Machine-learning estimates

monoclinic CdZn2Te2Se (space group C2/m), neutral vacancy on the selenium sublattice, Se-rich chemical potentials / ML-r2SCAN+rVV10 / E_form 3.30 eV
orthorhombic ZrHf2YN5 (space group Cmc2_1) / ML-r²SCAN / modulus of rigidity 121 GPa
Mo(110)/YF3(001) (β-YF3 type) interface / ML-r2SCAN+rVV10 with HSE06 band edges / Schottky barrier Φn 3.73 eV
LiCaP (space group P-62m) / ML-r²SCAN / static dielectric constant κ 15.6
rhombohedral ZnCaO2 (space group R3c), oxygen interstitial, at the chemical potential limit most favorable to the defect / ML-r2SCAN with HSE06 band edges (remark: further charges may be stable) / ΔHf (EF = E_VBM + Eg/2) 1.70 eV
Co(0001) on Si-ended CoSi(111) (FeSi structure) / ML-r2SCAN+rVV10 (remark: this method failed a lab check) / ideal work of separation 3.82 J/m^2
1L-TiS3/VTe2 / ML-r2SCAN+rVV10 with HSE06 band edges (remark: this method failed a lab check) / Schottky barrier Φn 0.36 eV
rhombohedral GeBi (space group R3m) / ML-r²SCAN / enthalpy of formation 0.18 eV per atom
orthorhombic Cu4CeBa2O8 (space group Cmmm) / ML-r²SCAN / enthalpy of formation -1.94 eV per atom
orthorhombic ZnCoCr (space group Cmcm) / ML-r²SCAN / Drude plasma energy ħΩ_p 2.90 eV
orthorhombic CoAlPO6 (space group Cmcm) / ML-r2SCAN, quasi-harmonic to first order / r²SCAN orientation-averaged coefficient of linear thermal expansion at room temperature 5.9 ppm/K
triclinic CdZnMn(AsO4)2(OH)·H2O (space group P1) / ML-r2SCAN+U / me* 8.9 m₀
ZrRu2Zn (space group C2/m) / ML-r²SCAN / predicted E_gap 0.00 eV
amorphous Ge46Te54 / ML-r2SCAN+D3 (remark: a learned potential made the glass) / ΔEf 0.05 eV per atom
1L-SnSe2/Zn(0001) / ML-r2SCAN+rVV10 with HSE06 band edges (remark: this method failed a lab check) / Schottky barrier Φn 0.05 eV
junction between InxGa1−xAs (x = 0.125) and In0.5625Ga0.4375As0.625P0.375, (001) orientation, at the in-plane lattice constant of AlAs0.5625P0.4375 / ML-HSE06 with spin–orbit coupling (remark: this method failed a lab check) / band offset VBM(first layer) − VBM(second layer) 0.07 eV
Ir(111)/LiYF4(101) (scheelite type) interface / ML-r2SCAN+rVV10 with HSE06 band edges / Schottky barrier Φn 5.00 eV
orthorhombic Ba3As4 (space group Fdd2), germanium atom occupying an arsenic lattice site / ML-DD-RSH-CAM (remark: further charges may be stable) / donor level (+/0) above Ev 0.25 eV
ScNiSi/Si(100) Schottky contact, with interfacial Ca / ML-r²SCAN / interface energy E_int 0.63 J/m^2
cubic ZrLi11Sb5 (space group P-43m) / ML-r²SCAN / enthalpy of formation -0.73 eV per atom
monoclinic Au4Sr3Si2 (space group C2/m) / ML-r²SCAN / predicted E_gap 0.00 eV
AlB2(10-11)/Cr3Si(111) / ML-r2SCAN+rVV10 (remark: this method failed a lab check) / ideal work of separation 3.96 J/m^2
Zr2RhSi3 (space group P63/mmc), (10-10) surface / ML-r²SCAN / work function Φ 3.96 eV
Al2ZrN(BN3)2 (space group R32) / ML-HSE / high-frequency dielectric constant 4.90
a-GaSiSe (atomic ratio Ga:Si:Se = 3:17:80) / ML-HSE (remark: a learned potential made the glass) / predicted band gap Eg excluding band-tail states 2.42 eV
rhombohedral Ti7Ca2O16 (space group R-3) / ML-r²SCAN / mh 3.3 m₀
rhombohedral In2Lu2Ba3O9 (space group R32) / ML-r²SCAN / high-frequency dielectric constant ε∞ (r2SCAN) 4.10
cubic TlCs2Sb (space group Fm-3m), oxygen atom occupying an antimony lattice site, at the chemical potential limit most favorable to the defect / ML-r2SCAN+rVV10 with HSE06 band edges (remark: further charges may be stable) / ΔHf (EF = E_VBM + Eg/2) 1.71 eV
a-Si–Zr–B–O–N (27.6 at.% Si, 7.7 at.% Zr, 1.5 at.% B, 44.3 at.% O and 19 at.% N) / ML-r2SCAN+rVV10 (remark: a learned potential made the glass) / Young's modulus (Y) 109 GPa
rhombohedral HgMgSeS (space group R3m), gadolinium atom occupying a magnesium lattice site / an ML model of the study of a defect (r2SCAN+rVV10, against HSE06's band edges) (remark: further charges may be stable) / energy of formation of the defect with the Fermi energy at the gap centre, in the growth limit that favours it 0.52 eV
monoclinic TaCuIn2Te4 (space group C2/c) / ML-r²SCAN / high-frequency dielectric constant ε∞ (r2SCAN) 12.1
amorphous WMoB alloy (atomic ratio W:Mo:B = 59:16:25) / ML-r²SCAN (remark: a learned potential made the glass) / mass density (ρ) 15.50 g/cm³